Estimated by a model fitted to DFT

Formula & Space group & Case & Functional & Remark & Result \\
\hline
C & Fd-3m & Na on C's site next to interstitial H & ML-estimated HSE06 & shallow levels aren't counted & transition level above valence band (+1/0) 0.93 eV \\
ZrHfO4 & Pc & Mg atom occupying a Hf lattice site neighboring a vacant Zr site, ordered alloy & surrogate HSE06 & shallow levels aren't counted & transition level above valence band (-4/-6) 2.38 eV \\
alpha-quartz SiO2 & P3221 & F on O's site next to Sr on Si's site & surrogate HSE06 & shallow levels aren't counted & transition level above valence band (+1/0) 1.46 eV \\
4H-SiC & - & Mg atom occupying a C lattice site neighboring a P atom occupying a Si lattice site & surrogate HSE06 & shallow levels aren't counted & transition level above valence band (+2/+1) 0.42 eV \\
wurtzite AlN & - & Li atom occupying an Al lattice site neighboring a Fe interstitial defect & surrogate HSE06 & shallow levels aren't counted & transition level above valence band (0/-1) 2.63 eV \\
monoclinic HfO2 & - & Fe atom occupying a Hf lattice site neighboring a Fe interstitial defect & surrogate HSE06 & shallow levels aren't counted & transition level above valence band (-1/-2) 4.35 eV \\
monoclinic ZrO2 & P21/c & Ge on Zr's site next to interstitial Ni & ML-HSE06 & shallow levels aren't counted & transition level above valence band (+1/0) 2.99 eV \\
bixbyite In2O3 & Ia-3 & Cu interstitial defect neighboring a F interstitial defect & ML-estimated HSE06 & shallow levels aren't counted & transition level above valence band (+1/0) 1.79 eV \\
θ-Al2O3 & - & Sr atom occupying an Al lattice site neighboring a N interstitial defect & ML-predicted HSE06 & shallow levels aren't counted & transition level above valence band (-1/-2) 3.77 eV \\
zinc-blende SiGe & F-43m & Na on Ge's site next to interstitial C, an ordered alloy & ML-predicted HSE06 & shallow levels aren't counted & transition level above valence band (-1/-2) 1.07 eV \\
diamond cubic Si & Fd-3m & Ag on Si's site next to P on Si's site & estimated HSE06 & shallow levels aren't counted & transition level above valence band (0/-1) 0.85 eV \\
alpha-quartz GeO2 & P3121 & interstitial C next to interstitial Na & ML-HSE06 & shallow levels aren't counted & transition level above valence band (+3/+2) 2.41 eV \\
anatase TiO2 & I4_1/amd & Fe atom occupying a Ti lattice site neighboring a Sn atom occupying a Ti lattice site & ML-HSE06 & shallow levels aren't counted & transition level above valence band (+1/0) 1.13 eV \\
β-Si3N4 & P6_3/m & Ca atom occupying a Si lattice site neighboring a Cr interstitial defect & estimated HSE06 & shallow levels aren't counted & transition level above valence band (+1/0) 1.25 eV \\
molybdenite (MoS2) & P6_3/mmc & Ge atom occupying a Mo lattice site neighboring a Si atom occupying a Mo lattice site & ML-estimated HSE06 & shallow levels aren't counted & transition level above valence band (-1/-2) 0.57 eV \\
c-BN & - & La atom occupying a B lattice site neighboring a C interstitial defect & ML-HSE06 & shallow levels aren't counted & transition level above valence band (0/-1) 4.19 eV \\
rutile SnO2 & P42/mnm & C on Sn's site next to a vacancy of Sn & estimated HSE06 & shallow levels aren't counted & transition level above valence band (+2/+1) 0.41 eV \\
monoclinic Ga2O3 & - & B atom occupying a Ga lattice site neighboring a C atom occupying an O lattice site & ML-estimated HSE06 & shallow levels aren't counted & transition level above valence band (+4/+2) 2.38 eV \\
MgO & Fm-3m & Na atom occupying a Mg lattice site neighboring a S atom occupying an O lattice site & ML-HSE06 & shallow levels aren't counted & transition level above valence band (+3/+1) 0.68 eV \\
2H-WS2 & - & As atom occupying a W lattice site neighboring a Zr atom occupying a W lattice site & estimated HSE06 & shallow levels aren't counted & transition level above valence band (-2/-3) 1.21 eV \\
sinoite (Si2N2O) & - & antisite O on the Si sublattice neighboring a S atom occupying an O lattice site & estimated HSE06 & shallow levels aren't counted & transition level above valence band (-3/-4) 5.94 eV \\
ceria (CeO2) & Fm-3m & Be on Ce's site next to Li on Ce's site & estimated HSE06 & shallow levels aren't counted & transition level above valence band (-3/-4) 1.91 eV \\
B4 ZnO & - & C atom occupying a Zn lattice site neighboring a S atom occupying an O lattice site & surrogate HSE06 & shallow levels aren't counted & transition level above valence band (+2/0) 2.12 eV \\
Ge-I & - & substitutional P atom neighboring a Cl interstitial defect & ML-HSE06 & shallow levels aren't counted & transition level above valence band (+1/0) 0.38 eV \\